Ta14V4Zr6SnS3 in P4mm was studied in ML-GGA-PBEsol, where its shear modulus μ equals 54 GPa. Within ML-r2SCAN meta-GGA, a VNi3/AlN (000-1) stack is found to have an areal energy density of the interface of 2.56 J/m². Within ML-r2SCAN meta-GGA, a Nb3Ga/AlGaAs2 (110) stack is found to have an areal energy density of the interface of 0.72 J/m². Within ML-r2SCAN meta-GGA, a dilute Al solute in Rh in Fm-3m is found to have a solution enthalpy referenced to the pure solute element of -2.01 eV. amorphous Se-Ge-Sb-Te (24 at.% Ge, 22 at.% Sb and 11 at.% Te, balance Se) was studied in ML-r2SCAN+D3 (remark: a learned potential made the glass), where its formation energy per atom equals -0.10 eV atom⁻¹. wurtzite-type ZnO (10−10) with a Sr (001) overlayer was studied in ML-r2SCAN+rVV10 (remark: this method failed a lab check), where its separation work equals 1.63 J/m². Within ML-r2SCAN meta-GGA, CdGeAs2 in I-42d (at 300 K) is found to have a lattice thermal conductivity without isotope scattering of 7.1 W/(m K). crystalline Tc3Al on amorphous ZrO2 was studied in ML-r2SCAN meta-GGA (remark: a learned potential made the glass), where its rigid work of separation equals 2.18 J/m². BaCa2Ce2Hf4N10 in P-1 was studied in ML-HSE06 hybrid DFT, where its predicted bandgap equals 1.79 eV. Within ML-r2SCAN+rVV10 with HSE06 band edges, monolayer PtTe2 on Cd(10-10) (remark: this method failed a lab check) is found to have an electron injection barrier of 0.66 eV. H at an interstitial site in pyrite-type PtAs2 was studied in ML-r2SCAN with HSE06 band edges (remark: further charges may be stable), where its (+/0) CTL above the VBM equals 0.60 eV. SrMgO2 in Ccce was studied in ML-r2SCAN0, where its high-frequency dielectric constant ε∞ equals 3.02. Ta-terminated TaN (10−11) (tungsten carbide type) with a Fe (110) overlayer was studied in ML-r2SCAN+rVV10 (remark: this method failed a lab check), where its separation work equals 4.42 J/m². Within ML-r2SCAN meta-GGA, amorphous Ti44Zr22Al34 (remark: a learned potential made the glass; the modulus is about 15% above a fully relaxed glass's) is found to have a modulus of elasticity in tension of 108 GPa. Within ML-r2SCAN meta-GGA, the Mg2WGa (010) surface in Ama2 is found to have a WF of 3.73 eV. Within ML-HSE06+SOC, the interface of Ga0.125Al0.875As with In0.75Al0.125Ga0.125P (substrate: GaAs0.9375P0.0625(001)) (remark: this method failed a lab check) is found to have an Ec(In0.75Al0.125Ga0.125P) - Ec(Al0.875Ga0.125As) of -0.12 eV.